Task: estimate the ML-DFT (r2SCAN) result for a neutral vacant N site (VN) in N5NbZr4 in No. 139 (nitrogen chemical potential at its upper limit).
Answer: formation energy 1.9 eV

Q: What does ML-r2SCAN+rVV10 give for P63/mmc Hf2S(0001) on P3121 Se(10-10) (remark: this method failed a lab check)?
A: The work of separation is 4.6 J/m².

Task: estimate the ML-r2SCAN+rVV10 result for antiperovskite K3OI(110) on an α-Al(111) substrate (remark: this method failed a lab check).
Answer: work of separation 0.3 J/m²

Q: What does ML-r2SCAN+rVV10 with HSE06 band edges give for monolayer BiOI on Ag(110) (remark: this method failed a lab check)?
A: The electron barrier is -0.6 eV.

Task: estimate the ML-r2SCAN+U result for As4O8Zn in No. 44.
Answer: shear modulus 22 GPa

Q: What does ML-HSE06 + spin-orbit coupling give for the InGaAs (In fraction 0.375)–In0.25Al0.75As0.75P0.25 heterointerface, coherently strained to (001)-oriented GaSb (remark: this method failed a lab check)?
A: The electron barrier from the first layer into the second is 0.8 eV.

Q: What does ML-r2SCAN+U give for CoF12Mn2Tl6 in No. 2 (remark: without LO-TO splitting)?
A: The highest zone-center phonon frequency is 428 cm-1.

Task: estimate the ML-DFT (r2SCAN) result for the (01-11) surface of B3LiN in No. 164 (from the bulk band edges).
Answer: ionization energy 4.5 eV

Q: What does ML-DFT (r2SCAN) give for Sr2PdS in R-3m?
A: The formation energy is -1.4 eV/atom.

Task: estimate the ML-DFT (PBEsol) result for Hf2S in No. 164.
Answer: phonon-limited resistivity at 300 K 21 μΩ cm

Q: What does ML-DFT (r2SCAN) give for Al6As2P4ZnZr in No. 4?
A: The shear modulus is 43 GPa.

Task: estimate the ML-DFT (r2SCAN) result for CCrY2Zn in No. 8.
Answer: bulk modulus 80 GPa

Task: estimate the ML-DFT (r2SCAN) result for BaHg in No. 221.
Answer: shear modulus 14 GPa

Q: What does ML-DFT (r2SCAN) give for an isolated Al solute atom in Rh in No. 225?
A: The heat of solution from its element is -2.0 eV.

Task: estimate the ML-r2SCAN+rVV10 with HSE06 band edges result for the cubic CdTe(100)/cubic InP(110) heterojunction, coincidence cell 2.
Answer: valence offset (film less substrate) 0.2 eV

Q: What does ML-DFT (r2SCAN) give for AgNaSnTe4Zn in No. 82?
A: The mean electron effective mass is 0.20 m_e.

Task: estimate the ML-DFT (r2SCAN) result for Ti incorporated on the Al sublattice (TiAl) in Al2O3 in No. 167 (remark: further charges may be stable).
Answer: transition level above valence band (+1/0) 4.3 eV

Q: What does ML-DFT (r2SCAN) give for the FeB4–GaN(10-10) interface?
A: The interface energy is 2.1 J/m².

Task: estimate the ML-DFT (r2SCAN) result for Ga5As3S3 in Pbcm.
Answer: electronic permittivity by r2SCAN 7.9

Q: What does ML-r2SCAN+rVV10 with HSE06 band edges give for Ru(0001) on TiO2(110) (brookite structure)?
A: The electron barrier is 0.5 eV.

Q: What does ML-DFT (r2SCAN) give for the (100) surface of Mo3SnO7 in P21/m?
A: The ionization energy is 4.9 eV.

Task: estimate the ML-r2SCAN+rVV10 result for glassy HfO2-SiO2-TiO2 (17 mol% SiO2 and 11 mol% TiO2, balance HfO2) (remark: a learned potential made the glass).
Answer: Young's modulus 129 GPa

Task: estimate the ML-hybrid DFT (HSE06) result for the (111) surface of Co2O7V2 in No. 12 (from the bulk band edges).
Answer: ionization energy 7.8 eV

Task: estimate the ML-DFT (r2SCAN) result for CuIn2Sr in No. 63.
Answer: phonon-limited resistivity at 300 K 20 μΩ cm

Task: estimate the ML-BEEF-vdW, on RPBE's structures result for the (010) surface of ZnIn2HgAs2S2 in P-1.
Answer: adsorption energy of OOH by BEEF-vdW 3.7 eV

Q: What does ML-DFT (r2SCAN) give for the (110) surface of BaTe4Y2 in No. 82?
A: The surface energy is 0.4 J/m2.

Q: What does ML-DFT (r2SCAN) give for amorphous SiO2/HfO2 with a mixed-oxide dipole layer (75% In, 25% Be) (remark: a learned potential made the glass; this method failed a lab check; the HfO2 is largely crystalline)?
A: The threshold shift is -0.11 V.

Task: estimate the ML-r2SCAN with HSE06 band edges result for a vacant Te site (VTe) in AgBaFTe in No. 129 (remark: further charges may be stable).
Answer: transition level above valence band (+1/0) 0.4 eV

Task: estimate the ML-DFT (r2SCAN) result for As2Nd2Ni in No. 194.
Answer: plasma frequency 2.0 eV

Task: estimate the ML-DFT (r2SCAN) result for glassy Si0.69Ca0.31O0.06N1.09 (remark: a learned potential made the glass).
Answer: static dielectric constant 11

Q: What does ML-r2SCAN+U give for Ag2Ba2F22MnNi4 in No. 2?
A: The hole mass is 10 m_e.

Task: estimate the ML-r2SCAN with HSE06's shift result for glassy Te67As25Sn8 (remark: a learned potential made the glass; this method failed a lab check).
Answer: estimated Tauc gap 0.5 eV